Surrogate-model predictions

| compound | symmetry | system | method | result |
|---|---|---|---|---|
| β-Ga2O3 | C2/m, monoclinic | (P_Ga + Si_Ga) complex | surrogate HSE | binding energy (positive if bound) for neutral defects 0.21 eV |
| wurtzite GaN | P63mc | interstitial Cr next to interstitial Ga | ML-predicted HSE | binding energy (positive if bound) for Cr_i[1+] + Ga_i[3+] ⇌ (Cr_i–Ga_i)[4+] -0.72 eV |
| wurtzite ZnO | - | (Cd_Zn + Ni_i) complex | surrogate HSE | binding energy (positive if bound) for Cd_Zn[0] + Ni_i[1+] ⇌ (Cd_Zn–Ni_i)[1+] 0.18 eV |
| θ-Al2O3 | C2/m, monoclinic | (Te_O + Cu_i) complex | ML-predicted HSE | binding energy (positive if bound) for neutral defects 0.78 eV |
| 2H-WSe2 | P63/mmc | K on W's site next to Re on W's site | ML-estimated HSE | binding energy (positive if bound) for K_W[1-] + Re_W[1+] ⇌ (K_W–Re_W)[0] 0.84 eV |
| wurtzite BeO | - | (C_O + S_O) complex | ML-HSE | binding energy (positive if bound) for p-type limit, E_F = E_v -0.96 eV |
| 4H-SiC | - | (F_C + Li_i) complex | ML-HSE | binding energy (positive if bound) for n-type limit, E_F = E_c 2.12 eV |
| zinc blende InP | - | (Cd_In + Hf_In) complex | estimated HSE | binding energy (positive if bound) for Cd_In[1-] + Hf_In[1+] ⇌ (Cd_In–Hf_In)[0] 0.32 eV |
| monoclinic InGaZnO4 | P2/m, monoclinic | (Na_Zn + Zn_Ga) complex, ordered alloy structure | ML-predicted HSE | binding energy (positive if bound) for Na_Zn[0] + Zn_Ga[0] ⇌ (Na_Zn–Zn_Ga)[0] 0.25 eV |
| alpha-quartz SiO2 | P3_221, trigonal | (As_Si + Cu_Si) complex | ML-predicted HSE | binding energy (positive if bound) for neutral defects 4.35 eV |
| diamond-cubic Ge | Fd-3m | F on Ge's site next to interstitial Be | ML-HSE | binding energy (positive if bound) for n-type limit, E_F = E_c 2.17 eV |
| diamond cubic Si | Fd-3m | As on Si's site next to interstitial Li | ML-predicted HSE | binding energy (positive if bound) for As_Si[1+] + Li_i[1+] + 2 e⁻ ⇌ (As_Si–Li_i)[0] 0.04 eV |
| orthorhombic Si2N2O | Cmc2_1, orthorhombic | (B_Si + Ni_Si) complex | ML-predicted HSE | binding energy (positive if bound) for B_Si[0] + Ni_Si[1-] ⇌ (B_Si–Ni_Si)[1-] 0.79 eV |
| zinc blende GaAs | F-43m, cubic | (Ti_Ga + Be_i) complex | ML-estimated HSE | binding energy (positive if bound) for Ti_Ga[0] + Be_i[2+] ⇌ (Ti_Ga–Be_i)[2+] 0.23 eV |
| orthorhombic HfO2 | Pca2_1, orthorhombic | (I_O + Sn_Hf) complex | ML-HSE | binding energy (positive if bound) for I_O[5+] + Sn_Hf[0] ⇌ (I_O–Sn_Hf)[5+] 0.38 eV |
| β-Si3N4 | P63/m | P on Si's site next to Se on N's site | ML-HSE | binding energy (positive if bound) for P_Si[1-] + Se_N[1-] ⇌ (P_Si–Se_N)[2-] 2.44 eV |
| alpha-CaF2 | - | (Be_Ca + Na_Ca) complex | ML-predicted HSE | binding energy (positive if bound) for Be_Ca[1-] + Na_Ca[1-] ⇌ (Be_Ca–Na_Ca)[2-] -0.23 eV |
| wurtzite AlN | P6_3mc, hexagonal | (K_Al + V_Al) complex | ML-predicted HSE | binding energy (positive if bound) for neutral defects 2.94 eV |
| monoclinic HfZrO4 | Pc, monoclinic | (Ge_Hf + W_Hf) complex, ordered alloy structure | ML-estimated HSE | binding energy (positive if bound) for Ge_Hf[2-] + W_Hf[4-] ⇌ (Ge_Hf–W_Hf)[6-] -0.73 eV |
| α-quartz GeO2 | P3_121, trigonal | (Ga_Ge + Na_Ge) complex | ML-estimated HSE | binding energy (positive if bound) for Ga_Ge[1-] + Na_Ge[0] ⇌ (Ga_Ge–Na_Ge)[1-] 1.17 eV |
| bixbyite In2O3 | Ia-3 | C on O's site next to interstitial N | estimated HSE | binding energy (positive if bound) for C_O[4+] + N_i[1+] ⇌ (C_O–N_i)[5+] 2.17 eV |
| rhombohedral perovskite LaAlO3 | - | (Mo_Al + Sr_La) complex | ML-HSE | binding energy (positive if bound) for neutral defects 4.03 eV |
| zinc-blende ZnS | F-43m | Be on Zn's site next to Sc on Zn's site | estimated HSE | binding energy (positive if bound) for Be_Zn[0] + Sc_Zn[1+] ⇌ (Be_Zn–Sc_Zn)[1+] 0.15 eV |
| antiferrodistortive SrTiO3 | - | (As_Sr + P_Ti) complex | ML-predicted HSE | binding energy (positive if bound) for n-type limit, E_F = E_c 0.47 eV |